# Approximate values from a learned model for possibly hypothetical materials (not first-principles results)

## Mg₅RhF₄ (P4/mmm)
ML-DFT (r2SCAN) results
interband ε2 (5 eV): 1.02

## BaPtSbO₆ (P312)
ML-DFT (r2SCAN) results
interband ε2 (5 eV): 2.98

## Ni₆In₅Sn (Cmmm)
ML-DFT (r2SCAN) results
interband ε2 (5 eV): 11.2

## BaRhAu3 (Pm-3m)
ML-DFT (r2SCAN) results
interband ε2 (5 eV): 6.02

## Zn₃Co₃Cu₅Ni₃Mo₃ (P6₃mc)
ML-DFT (r2SCAN) results
interband ε2 (5 eV): 7.52

## IrGe₃Zn₂ (P4/mmm)
ML-DFT (r2SCAN) results
interband ε2 (5 eV): 10.4

## Y₂Cu₇In (P4̄m2)
ML-DFT (r2SCAN) results
interband ε2 (5 eV): 5.72

## BaPtTe₂ (Cmmm)
ML-DFT (r2SCAN) results
interband ε2 (5 eV): 8.14

## Ti2MnAl (P4/mmm)
ML-DFT (r2SCAN) results
interband ε2 (5 eV): 8.6

## Mg₄Rh₂Pd₅ (P2/m)
ML-DFT (r2SCAN) results
interband ε2 (5 eV): 5.08

## Ta₆MnZn (Pm3̄)
ML-DFT (r2SCAN) results
interband ε2 (5 eV): 10.0

## BaRh₂Zn₂ (Pmn2₁)
ML-DFT (r2SCAN) results
interband ε2 (5 eV): 4.79

## Y₂GaGeIrRu (P6̄m2)
ML-DFT (r2SCAN) results
interband ε2 (5 eV): 7.98

## HfVRh₄ (R3m)
ML-DFT (r2SCAN) results
interband ε2 (5 eV): 9.2

## NbAuSi (P4/nmm)
ML-DFT (r2SCAN) results
interband ε2 (5 eV): 10.6

## Ca₂Ni₃BeAs₄ (P4̄m2)
ML-DFT (r2SCAN) results
interband ε2 (5 eV): 8.9

## Ba₂PdPt₄Ge₃ (P4̄m2)
ML-DFT (r2SCAN) results
interband ε2 (5 eV): 6.30

## MgTi2Cu3 (P4/mmm)
ML-DFT (r2SCAN) results
interband ε2 (5 eV): 8.12

## YNi₂Ag₅ (Immm)
ML-DFT (r2SCAN) results
interband ε2 (5 eV): 4.70

## La3Mn3Cu2Ru (P-62m)
ML-DFT (r2SCAN) results
interband ε2 (5 eV): 6.98

## YPd₂Au (P4/mmm)
ML-DFT (r2SCAN) results
interband ε2 (5 eV): 7.98

## ZnIrBe₂ (Cmcm)
ML-DFT (r2SCAN) results
interband ε2 (5 eV): 9.0

## CrNi₄Pd (F4̄3m)
ML-DFT (r2SCAN) results
interband ε2 (5 eV): 6.34

## YRuPtSi₂ (I4̄m2)
ML-r2SCAN+rVV10 results
interband ε2 (5 eV): 8.05